{"formula": "MoAl2Ge2 (molybdenum aluminum germanide)", "sg": "P-3m1", "case": "V_Ge⁰, μ_Ge at the Ge-rich limit", "xc": "ML-DFT-r2SCAN", "defect formation energy [eV]": 0.65}
{"formula": "ZnFe5GeO10", "sg": "P2_1/c", "case": "V_Zn⁰, μ_Zn at the Zn-rich limit", "xc": "ML-r2SCAN+U", "defect formation energy [eV]": 2.09}
{"formula": "Hf3SnO8 (hafnium tin oxide)", "sg": "P2/c", "case": "V_Hf⁰, μ_Hf at the Hf-rich limit", "xc": "ML-r2SCAN+U", "defect formation energy [eV]": 16.49}
{"formula": "Ba5CaO6 (barium calcium oxide)", "sg": "C2/m", "case": "V_Ba⁰, μ_Ba at the Ba-rich limit", "xc": "ML-DFT-r2SCAN", "defect formation energy [eV]": 6.60}
{"formula": "Ra3Sb2O8", "sg": "R-3m", "case": "V_Ra⁰, μ_Ra at the Ra-rich limit", "xc": "ML-DFT-r2SCAN", "defect formation energy [eV]": 9.92}
{"formula": "La2CoTiS5 (lanthanum cobalt titanium sulfide)", "sg": "Pnnm", "case": "V_Ti⁰, μ_Ti at the Ti-rich limit", "xc": "ML-r2SCAN+rVV10", "defect formation energy [eV]": 3.27}
{"formula": "Mg2Be4Al2As3P3", "sg": "Cmcm", "case": "V_Be⁰, μ_Be at the Be-rich limit", "xc": "ML-r2SCAN+rVV10", "defect formation energy [eV]": 1.61}
{"formula": "BiSbS", "sg": "Pmmn", "case": "V_Bi⁰, μ_Bi at the Bi-rich limit", "xc": "ML-DFT-r2SCAN", "defect formation energy [eV]": 0.74}